According to ML-r²SCAN, a neutral Sr vacancy in SrMnAsF [P4/nmm] (Sr-rich) has an unrelaxed defect formation energy of 6 eV.
According to ML-r²SCAN, RbPrCr$_{2}$O$_{8}$ [P$\bar{3}$, trigonal] has a m$_{e}$* in the ab plane of 3 m_0.
According to ML-r²SCAN, SrZr$_{5}$O$_{11}$ [P2$_{1}$/c, monoclinic] has a predicted band gap with SOC of 4.4 eV.
At the ML-r2SCAN shifted to the HSE06 gap level, Li2NbS3 [P-1] shows an ideal PCE at 0.5 μm absorber thickness (direct transitions only) of 27 %.